A zinc interstitial defect in orthorhombic Tb2Al3B3O12 (Cmc2_1) (at the chemical potential limit most favorable to the defect) was studied in ML-r2SCAN with HSE06 band edges (remark: further charges may be stable), where its defect formation energy with E_F halfway between the VBM and CBM equals 4.43 eV.
Within ML-r2SCAN with HSE06 band edges, Nb vacancy in Ba3(NbO4)2 (R-3m) (in the growth that favours it most) (remark: further charges may be stable) is found to have a defect formation energy with E_F halfway between the VBM and CBM of 3.06 eV.
Nitrogen at the sulfur position in monoclinic Ag2CdSnSe3S (Cm) was studied in an ML model of the study of a defect (r2SCAN+rVV10, against HSE06's band edges) (remark: further charges may be stable), where its defect formation energy (DFE) with E_F at the center of the band gap, under defect-favoring growth conditions equals 3.49 eV.
Within ML-r2SCAN with HSE06 band edges, Tm on Ba's site in BaO (Fm-3m) (in the growth that favours it most) (remark: further charges may be stable) is found to have a defect formation energy with E_F halfway between the VBM and CBM of -0.99 eV.
Within ML-r2SCAN with HSE06 band edges, phosphorus at the zirconium position in rhombohedral zinc zirconium nitride (ZnZrN2) (R-3m) (at the chemical potential limit most favorable to the defect) (remark: further charges may be stable) is found to have a defect formation energy with E_F halfway between the VBM and CBM of 1.66 eV.
Within an ML model of the study of a defect (r2SCAN, against HSE06's band edges, with one trapped carrier's self-interaction removed), sodium at the strontium position in tetragonal BaSrOTe (P4/nmm) (remark: further charges may be stable) is found to have a defect formation energy (DFE) with E_F at the center of the band gap, under defect-favoring growth conditions of 0.32 eV.
Pd on Na's site in NaPdB5O9 (P21/c) (in the growth that favours it most) was studied in ML-r2SCAN with HSE06 band edges (remark: further charges may be stable), where its defect formation energy with E_F halfway between the VBM and CBM equals 1.28 eV.
Thallium at the tin position in tetragonal silver beryllium tin selenide (Ag2BeSnSe4) (I-4) (at the chemical potential limit most favorable to the defect) was studied in ML-r2SCAN+rVV10 with HSE06 band edges (remark: further charges may be stable), where its defect formation energy with E_F halfway between the VBM and CBM equals 0.48 eV.
W on Nb's site in KCu2NbSe4 (Ama2) (in the growth that favours it most) was studied in ML-r2SCAN+rVV10 with HSE06 band edges (remark: further charges may be stable), where its defect formation energy with E_F halfway between the VBM and CBM equals 0.55 eV.
Fluorine at the sulfur position in monoclinic FeAsS (P2_1/c) (at the chemical potential limit most favorable to the defect) was studied in ML-r2SCAN with HSE06 band edges (remark: further charges may be stable), where its defect formation energy with E_F halfway between the VBM and CBM equals 2.36 eV.
A silver interstitial defect in cubic Ga8SbAs7 (F-43m) (at the chemical potential limit most favorable to the defect) was studied in ML-r2SCAN with HSE06 band edges (remark: further charges may be stable), where its defect formation energy with E_F halfway between the VBM and CBM equals 1.84 eV.
Carbon at the sulfur position in orthorhombic magnesium cadmium sulfide (MgCdS2) (Pna2_1) was studied in an ML model of the study of a defect (r2SCAN+rVV10, against HSE06's band edges) (remark: further charges may be stable), where its defect formation energy (DFE) with E_F at the center of the band gap, under defect-favoring growth conditions equals 4.56 eV.
Within an ML model of the study of a defect (r2SCAN, against HSE06's band edges), a magnesium interstitial defect in rhombohedral scandium iridium oxide (Sc3IrO6) (R-3) (remark: further charges may be stable) is found to have a defect formation energy (DFE) with E_F at the center of the band gap, under defect-favoring growth conditions of 4.39 eV.
Within an ML model of the study of a defect (r2SCAN, against HSE06's band edges), palladium at the bismuth position in orthorhombic Bi4O4Se3 (Amm2) (remark: further charges may be stable) is found to have a defect formation energy (DFE) with E_F at the center of the band gap, under defect-favoring growth conditions of 1.16 eV.
Within ML-r2SCAN with HSE06 band edges, nitrogen at the oxygen position in tetragonal LaOF (P4/nmm) (at the chemical potential limit most favorable to the defect) (remark: further charges may be stable) is found to have a defect formation energy with E_F halfway between the VBM and CBM of 0.90 eV.
Within ML-r2SCAN with HSE06 band edges, a missing tellurium atom in triclinic Mg3Cu6SiTe13As4 (P-1) (at the chemical potential limit most favorable to the defect) (remark: further charges may be stable) is found to have a defect formation energy with E_F halfway between the VBM and CBM of 1.74 eV.
V on Ti's site in Ti2SnO6 (P-31m) was studied in an ML model of the study of a defect (r2SCAN, against HSE06's band edges) (remark: further charges may be stable), where its defect formation energy (DFE) with E_F at the center of the band gap, under defect-favoring growth conditions equals -0.25 eV.
Interstitial O in La2OSe2 (P21/c) (in the growth that favours it most) was studied in ML-r2SCAN with HSE06 band edges (remark: further charges may be stable), where its defect formation energy with E_F halfway between the VBM and CBM equals 1.21 eV.
A missing oxygen atom in monoclinic Sr(OF)Br (Pm) (at the chemical potential limit most favorable to the defect) was studied in ML-r2SCAN with HSE06 band edges (remark: further charges may be stable), where its defect formation energy with E_F halfway between the VBM and CBM equals 0.92 eV.
Within ML-r2SCAN with HSE06 band edges, a substitutional silicon impurity in orthorhombic B (Pnnm) (at the chemical potential limit most favorable to the defect) (remark: further charges may be stable) is found to have a defect formation energy with E_F halfway between the VBM and CBM of 1.49 eV.
Tellurium at the antimony position in orthorhombic strontium aluminum antimonide (Sr5Al2Sb6) (Pnma) (at the chemical potential limit most favorable to the defect) was studied in ML-r2SCAN+rVV10 with HSE06 band edges (remark: further charges may be stable), where its defect formation energy with E_F halfway between the VBM and CBM equals 0.90 eV.
A missing selenium atom in monoclinic Be3Cu6Sn2PbSe4O8 (Cm) (at the chemical potential limit most favorable to the defect) was studied in ML-r2SCAN with HSE06 band edges (remark: further charges may be stable), where its defect formation energy with E_F halfway between the VBM and CBM equals 1.22 eV.
Within ML-r2SCAN+rVV10 with HSE06 band edges, the sulfur self-interstitial in tetragonal InAl2BS6 (P4/nmm) (at the chemical potential limit most favorable to the defect) (remark: further charges may be stable) is found to have a defect formation energy with E_F halfway between the VBM and CBM of 1.10 eV.
Nitrogen at the oxygen position in polar orthorhombic ZrO2 was studied in an ML model of the study of a defect (r2SCAN, against HSE06's band edges) (remark: further charges may be stable), where its defect formation energy (DFE) with E_F at the center of the band gap, under defect-favoring growth conditions equals 1.59 eV.
Within ML-r2SCAN with HSE06 band edges, the oxygen self-interstitial in orthorhombic rubidium niobium ruthenium oxide (Rb9Nb2Ru4O18) (Pca2_1) (at the chemical potential limit most favorable to the defect) (remark: further charges may be stable) is found to have a defect formation energy with E_F halfway between the VBM and CBM of 1.07 eV.
Within ML-r2SCAN with HSE06 band edges, hafnium at the silver position in orthorhombic thulium silver selenide (TmAgSe2) (P2_12_12_1) (at the chemical potential limit most favorable to the defect) (remark: further charges may be stable) is found to have a defect formation energy with E_F halfway between the VBM and CBM of 2.64 eV.
Within an ML model of the study of a defect (r2SCAN, against HSE06's band edges), carbon at the phosphorus position in tetragonal CdZnGe2P4 (I-4) (remark: further charges may be stable) is found to have a defect formation energy (DFE) with E_F at the center of the band gap, under defect-favoring growth conditions of 2.05 eV.
Within ML-r2SCAN+rVV10 with HSE06 band edges, a hydrogen interstitial defect in trigonal ScSiTe3 (P-31m) (at the chemical potential limit most favorable to the defect) (remark: further charges may be stable) is found to have a defect formation energy with E_F halfway between the VBM and CBM of 1.61 eV.
A missing sulfur atom in tetragonal AgInGeS4 (I-4) (at the chemical potential limit most favorable to the defect) was studied in ML-r2SCAN+rVV10 with HSE06 band edges (remark: further charges may be stable), where its defect formation energy with E_F halfway between the VBM and CBM equals 1.43 eV.
Within ML-r2SCAN with HSE06 band edges, nitrogen at the selenium position in triclinic ruthenium molybdenum selenide (RuMo2Se4) (P-1) (at the chemical potential limit most favorable to the defect) (remark: further charges may be stable) is found to have a defect formation energy with E_F halfway between the VBM and CBM of 2.13 eV.
The germanium self-interstitial in monoclinic Li2GeSe3 (Cc) (at the chemical potential limit most favorable to the defect) was studied in ML-r2SCAN+rVV10 with HSE06 band edges (remark: further charges may be stable), where its defect formation energy with E_F halfway between the VBM and CBM equals 1.92 eV.
A hydrogen interstitial defect in monoclinic lithium magnesium aluminum selenide (LiMgAlSe3) (Cc) was studied in an ML model of the study of a defect (r2SCAN, against HSE06's band edges) (remark: further charges may be stable), where its defect formation energy (DFE) with E_F at the center of the band gap, under defect-favoring growth conditions equals 1.80 eV.